Estimates, from a fitted model

For each compound: ML-estimated static dielectric constant; ML-estimated bandgap [eV]; ML-estimated compression modulus [gigapascals]; ML-estimated electronic dielectric constant
La2CuSnO6, 20, 2.00, 141, 4.9
Pr₂Ge₂O₇, 13, 4.73, 126, 3.7
TlCaSi₂B₅O₁₃, 9, 5.42, 85, 2.8
La6TeO12, 18, 4.05, 134, 4.0
Sr₃B₂S₅Cl₂ (P2₁), 9, 3.63, 34.7, 3.9
MgSnNb2O8, 19, 4.13, 174, 4.5
IrMnLiO₄ (Fd-3m), 13, 0.61, 117, 7.2
FeSr₂Ge₂O₇, 10, 2.85, 89, 3.0
Dy₃Cu₉O₁₉H₁₉Cl₈, 7.2, 2.78, 49.6, 3.3
Mg2NiO3, 10, 4.37, 167, 3.5
lithium chlorate, 5.7, 8.09, 27.4, 2.5
H₂CuV₄O₁₂, 12, 2.11, 52, 4.2
K₂H₅NO₆, 5.3, 4.18, 19.7, 2.1
TiRuO₄, 43, 0.70, 233, 10
CaIr0.3Rh0.7O3, 16, 0.41, 162, 8
Eu₂GeI₂, 11, 0.85, 19.5, 7.8